cubic PbS(110)/rock-salt LiF(100) junction / ML-r²SCAN+rVV10 (remark: this method failed a lab check) / work of separation: 0.28 J/m²
monoclinic Nb₆C₅(021)/cubic SiGe(110) junction / ML-r²SCAN+rVV10 (remark: this method failed a lab check) / work of separation: 2.57 J/m²
Fm-3m PbS(100) on Fm-3m Xe(100) / ML-r²SCAN+rVV10 (remark: this method failed a lab check) / work of separation: 0.19 J/m²
Pm-3m TmIn3(111) on Pmn21 Cu2CdSiSe4(110) / ML-r²SCAN+rVV10 (remark: this method failed a lab check) / work of separation: 0.73 J/m²
Ia-3 La2O3(110) on P-4m2 AlInP2(100) [zincblende (110)] / ML-r²SCAN+rVV10 (remark: this method failed a lab check) / work of separation: 1.78 J/m²
tetragonal MoO₂(001)/C15 YRh₂(100) junction / ML-r²SCAN+rVV10 (remark: this method failed a lab check) / work of separation: 3.22 J/m²
B1 KI(110)/δ-ZnCl₂(110) junction / ML-r²SCAN+rVV10 (remark: this method failed a lab check) / work of separation: 0.39 J/m²
rhombohedral BiFeO₃(112̄0)/cubic ThN(100) junction, coincidence cell 2 / ML-r²SCAN+rVV10 (remark: this method failed a lab check) / work of separation: 3.30 J/m²
C2/m Al2O3(100) on Fd-3m MgAl2O4(110) / ML-r²SCAN+rVV10 (remark: this method failed a lab check) / work of separation: 1.11 J/m²
hexagonal NbB₂(0001)/tetragonal MgSiAs₂(110) junction / ML-r²SCAN+rVV10 (remark: this method failed a lab check) / work of separation: 3.08 J/m²
fcc Au(111)/CdSb-type ZnAs(001) junction / ML-r²SCAN+rVV10 (remark: this method failed a lab check) / work of separation: 1.35 J/m²
B2 HoRh(110)/cuprite Cu₂O(110) junction / ML-r²SCAN+rVV10 (remark: this method failed a lab check) / work of separation: 3.17 J/m²
Pm-3m Ca3SnO(100) on I4/mmm K2HgO2(001) / ML-r²SCAN+rVV10 (remark: this method failed a lab check) / work of separation: 0.82 J/m²
Fm-3m Co(100) on Cmcm Gd3NbO7(010) / ML-r²SCAN+rVV10 (remark: this method failed a lab check) / work of separation: 1.06 J/m²
ZrSi2-type HfGe₂(010)/tetragonal InGaP₂(112) [zincblende (110)] junction / ML-r²SCAN+rVV10 (remark: this method failed a lab check) / work of separation: 1.79 J/m²
rhombohedral MoB₂(101̄4)/cubic Si(110) junction / ML-r²SCAN+rVV10 (remark: this method failed a lab check) / work of separation: 2.79 J/m²